Properties predicted by machine learning for possibly hypothetical materials (not first-principles results)

ML-r²SCAN run on PdCrPaO6 (palladium chromium protactinium oxide) (#163) finished: average electron effective mass = 2.38 m_e
ML-r²SCAN run on Ag2PVO6 (#123) finished: average electron effective mass = 1.41 m_e
ML-r2SCAN+rVV10 run on CaY2O(BO3)2 (Pnma) finished: average electron effective mass = 0.77 m_e
ML-r2SCAN+U run on ZnMnTi2F8 (C2/m) finished: average electron effective mass = 2.32 m_e
ML-r²SCAN run on Y2GeO4(CN2) (#14) finished: average electron effective mass = 0.98 m_e
ML-r²SCAN run on ZnSn2Cl6 (zinc tin chloride) (#1) finished: average electron effective mass = 1.16 m_e
ML-r²SCAN run on TlKAs2O6 (#15) finished: average electron effective mass = 1.08 m_e
ML-r2SCAN+rVV10 run on InPdF3 (indium palladium fluoride) (#8) finished: average electron effective mass = 1.66 m_e
ML-r2SCAN+rVV10 run on ordered Bi2Te1.5Se1.5 (#8) finished: average electron effective mass = 0.191 m_e
ML-r²SCAN run on Tl2SeSO6F2 (#8) finished: average electron effective mass = 0.94 m_e
ML-r²SCAN run on CsNb3O6(TeO3)2 (#57) finished: average electron effective mass = 1.66 m_e
ML-r2SCAN+U run on Tl2V2(SbO4)3 (#14) finished: average electron effective mass = 3.5 m_e